Estimated by a model fitted to DFT

At the estimated r²SCAN+rVV10 level, a Fd-3m MgAl2O4 (110)/Fm-3m NaCl (100) junction shows a work of separation of 0.65 J m-2.